Surrogate-model predictions

B1 CdO(100)/orthorhombic antiperovskite Ba₃GeO(010) interface by ML-estimated r2SCAN+rVV10 => work of interfacial separation 0.95 J/m²
body-centered cubic Nb(111)/antifluorite Ir₂P(111) interface by ML-estimated r2SCAN+rVV10 => work of interfacial separation 6.06 J/m²
cubic TbHg(100)/orthorhombic ZnGeN₂(100) interface by ML-estimated r2SCAN+rVV10 (remark: this method failed a lab check: work of separation) => work of interfacial separation 2.94 J/m²
cubic ZrRh₃(110)/cubic Ag₂O(110) interface by ML-estimated r2SCAN+rVV10 (remark: this method failed a lab check: work of separation) => work of interfacial separation 4.31 J/m²
Cmcm NbB(010) on R-3c TeO3(01-12) by ML-estimated r2SCAN+rVV10 (remark: this method failed a lab check: work of separation) => work of interfacial separation 7.12 J/m²
Pm-3m SrTl(100) on F-43m InSb(100) by ML-estimated r2SCAN+rVV10 (remark: this method failed a lab check: work of separation) => work of interfacial separation 1.39 J/m²
body-centered cubic V(100)/H-phase Ti₂AlN(0001) interface by ML-estimated r2SCAN+rVV10 => work of interfacial separation 4.13 J/m²
rutile-type IrO₂(100)/Nowotny–Juza LiZnP(110) interface by ML-estimated r2SCAN+rVV10 (remark: this method failed a lab check: work of separation) => work of interfacial separation 2.05 J/m²
Cmcm BaCu4S3(010) on P-3m1 MgBr2(0001) by ML-estimated r2SCAN+rVV10 => work of interfacial separation 0.31 J/m²
face-centered cubic Rh(100)/L12 ThRh₃(100) interface by ML-estimated r2SCAN+rVV10 => work of interfacial separation 4.71 J/m²
cubic TaN(100)/hexagonal MoTe₂(0001) interface by ML-estimated r2SCAN+rVV10 (remark: this method failed a lab check: work of separation) => work of interfacial separation 0.94 J/m²
cubic SnF₃(100)/matlockite-type PbBrF(001) interface by ML-estimated r2SCAN+rVV10 => work of interfacial separation 0.32 J/m²
tetragonal CuInS₂(110)/tetragonal CuGaSe₂(110) interface by ML-estimated r2SCAN+rVV10 => work of interfacial separation 1.24 J/m²
B35 CoSn(10-10)/tetragonal Ag₂BaGeS₄(100) interface by ML-estimated r2SCAN+rVV10 (remark: this method failed a lab check: work of separation) => work of interfacial separation 1.36 J/m²
trigonal Sc₂C(0001)/tetragonal KAlF₄(102) interface by ML-estimated r2SCAN+rVV10 (remark: this method failed a lab check: work of separation) => work of interfacial separation 0.6 J/m²
hexagonal PdTe(0001)/monoclinic Hf₂Te(001) interface by ML-estimated r2SCAN+rVV10 => work of interfacial separation 1.5 J/m²